1. Zn₂Pd₉Mg in #123: ML-r2SCAN meta-GGA G 41.9 GPa
2. Cr₃TlSe₅ in #12: ML-r2SCAN+rVV10 G 29.6 GPa
3. Fe₂S₃ in #15: ML-r2SCAN meta-GGA G 18.3 GPa
4. ZrSn2O6 in Cm: ML-r2SCAN meta-GGA G 74 GPa
5. GaZnTi₄N₂ in #187: ML-r2SCAN meta-GGA G 112 GPa
6. Sm3GaS6 in Pnnm: ML-r2SCAN meta-GGA G 42.4 GPa
7. Cu₅Li₅Sr₂S₄ in #71: ML-r2SCAN meta-GGA G 33.0 GPa
8. Rh₄MgGe₆ in #121: ML-r2SCAN meta-GGA G 66 GPa
9. ZrIBr in Cmm2: ML-r2SCAN+rVV10 G 17.6 GPa
10. Pb₅MnZr₁₀ in #97: ML-r2SCAN meta-GGA G 53 GPa
11. NiScSbAs in #59: ML-r2SCAN meta-GGA G 44.6 GPa
12. Sr₂Sb₂PdRu in #140: ML-r2SCAN meta-GGA G 31.2 GPa
13. In₂MnSn₄Te₈ in #4: ML-r2SCAN+rVV10 G 14.1 GPa
14. Ir₄FeGaSr₁₂Ba₃ in #123: ML-r2SCAN meta-GGA G 13.5 GPa
15. Co₂Si₇NiGePt₂ in #1: ML-r2SCAN meta-GGA G 85 GPa
16. MoCs₃F₆ in #225: ML-r2SCAN+U+rVV10 G 9.0 GPa
17. VCo₂Ge₂Ir₂O₁₀ in #146: ML-r2SCAN+U G 73 GPa
18. Pd8CuIn2 in C2/m: ML-r2SCAN meta-GGA G 43.6 GPa
19. BaLaTiFe15O21 in F-43m: ML-r2SCAN+U G 52 GPa
20. PtTi₃O₇ in #2: ML-r2SCAN meta-GGA G 82 GPa
21. Ni₃Y₈CaF₃₂ in #12: ML-r2SCAN+U G 44.8 GPa
22. Zr2Sn3O10 in Cmm2: ML-HSE06 hybrid DFT G 97 GPa
23. Sr5Lu9RuRh12O41 in R-3m: ML-r2SCAN meta-GGA G 75 GPa
24. LaAu4GaAl8 in P4mm: ML-r2SCAN meta-GGA G 51 GPa